Estimated by a model fitted to DFT

P63/mmc Ti2GaC(0001) on Pnma CaZrO3(100); estimated r²SCAN+rVV10 (remark: this method failed a lab check: work of separation); interfacial work of separation 2.56 J/m^2
Pm-3m VRh3(110) on Pca21 ZrO2(110); estimated r²SCAN+rVV10 (remark: this method failed a lab check: work of separation); interfacial work of separation 2.72 J/m^2
Sr$_{2}$SnS$_{4}$(100) with a HoHg(110) overlayer; estimated r²SCAN+rVV10 (remark: this method failed a lab check: work of separation); interfacial work of separation 1.8 J/m^2
NbP(101) with a Co$_{2}$FeAl(111) overlayer; estimated r²SCAN+rVV10; interfacial work of separation 4 J/m^2
NbSb$_{2}$(20$\bar{1}$) with a CuS(0001) overlayer; estimated r²SCAN+rVV10; interfacial work of separation 1.24 J/m^2
RbI(110) with a HfMo$_{2}$(110) overlayer; estimated r²SCAN+rVV10 (remark: this method failed a lab check: work of separation); interfacial work of separation 0.76 J/m^2
BAs(111)B with a Co$_{2}$B(101) overlayer; estimated r²SCAN+rVV10 (remark: this method failed a lab check: work of separation); interfacial work of separation 2.99 J/m^2
tetragonal MoO$_{2}$(001) with a Pd$_{7}$Se$_{2}$(10$\bar{1}$) overlayer; estimated r²SCAN+rVV10; interfacial work of separation 1.62 J/m^2
InAs(110) with a Rh(110) overlayer; estimated r²SCAN+rVV10 (remark: this method failed a lab check: work of separation); interfacial work of separation 2.77 J/m^2
R-3m YOF(0001) on P4bm Ba2TiSi2O8(110); estimated r²SCAN+rVV10; interfacial work of separation 0.76 J/m^2
VFeSb(100) with a PrPt$_{2}$(100) overlayer; estimated r²SCAN+rVV10 (remark: this method failed a lab check: work of separation); interfacial work of separation 3.25 J/m^2
Nb$_{2}$GaC(0001) with a Tm(0001) overlayer; estimated r²SCAN+rVV10; interfacial work of separation 3.62 J/m^2
P63/mmc Zr(10-10) on I4/mmm TaNi2(001); estimated r²SCAN+rVV10; interfacial work of separation 4.37 J/m^2
Na(110) on BN(0001) (layered boron nitride structure); estimated r²SCAN+rVV10 (remark: this method failed its lab check); interfacial work of separation 0.19 J/m^2
SiO$_{2}$(001) [I$\bar{4}$2d] with a Cr(110) overlayer; estimated r²SCAN+rVV10 (remark: this method failed a lab check: work of separation); interfacial work of separation 2.61 J/m^2
Ru(0001) on Al2O3(0001) (corundum structure); estimated r²SCAN+rVV10 (remark: this method failed a lab check: a work of adhesion's change between two substrates); interfacial work of separation 1.17 J/m^2
MgH$_{2}$(110) with a ZnSnSb$_{2}$(110) overlayer; estimated r²SCAN+rVV10; interfacial work of separation 0.72 J/m^2
Ni(001)–Si-terminated Mo$_{5}$Si$_{3}$(110) (W5Si3 type) interface; estimated r²SCAN+rVV10 (remark: this method has passed no lab check, and failed one on pairs that react); interfacial work of separation 4.57 J/m^2
I4/mmm In(001) on Fm-3m Rh2P(110); estimated r²SCAN+rVV10; interfacial work of separation 2.56 J/m^2
SnTe(110) with a RbTbS$_{2}$(10$\bar{1}$4) overlayer; estimated r²SCAN+rVV10; interfacial work of separation 0.41 J/m^2
Fm-3m HoN(100) on F-43m BeTe(110); estimated r²SCAN+rVV10; interfacial work of separation 0.55 J/m^2
BaAu$_{2}$O$_{4}$(110) with a hexagonal BN(0001) overlayer; estimated r²SCAN+rVV10; interfacial work of separation 0.61 J/m^2
NbC(100) with a TiW(100) [bcc (100)] overlayer; estimated r²SCAN+rVV10; interfacial work of separation 5.06 J/m^2
CuAu(101)–SrMoO$_{4}$(001) (scheelite type) interface; estimated r²SCAN+rVV10 (remark: this method failed a lab check: a work of adhesion's change between two substrates); interfacial work of separation 0.55 J/m^2
YN(100) with a ZrMo$_{2}$(110) overlayer; estimated r²SCAN+rVV10 (remark: this method failed a lab check: work of separation); interfacial work of separation 2.19 J/m^2
CaS(100) with a RbSmSe$_{2}$(10$\bar{1}$4) overlayer; estimated r²SCAN+rVV10; interfacial work of separation 0.47 J/m^2
Os(0001)–ScN(001) (rock salt type) interface; estimated r²SCAN+rVV10 (remark: this method failed its lab check); interfacial work of separation 2.22 J/m^2
BaAu$_{2}$P$_{4}$(001) with a ZnO(11$\bar{2}$0) overlayer; estimated r²SCAN+rVV10; interfacial work of separation 1.09 J/m^2
Ba$_{3}$V$_{2}$O$_{8}$(0001) with a Ti$_{3}$AlN(100) overlayer; estimated r²SCAN+rVV10 (remark: this method failed a lab check: work of separation); interfacial work of separation 0.79 J/m^2
MgI$_{2}$(0001) with a LaMg(111) overlayer; estimated r²SCAN+rVV10 (remark: this method failed a lab check: work of separation); interfacial work of separation 0.38 J/m^2
Nb$_{5}$Se$_{4}$(100) with a ThIr$_{5}$(10$\bar{1}$0) overlayer; estimated r²SCAN+rVV10; interfacial work of separation 1.86 J/m^2
P63/mmc Mg(10-10) on Pnma Cr3C(001); estimated r²SCAN+rVV10; interfacial work of separation 3.14 J/m^2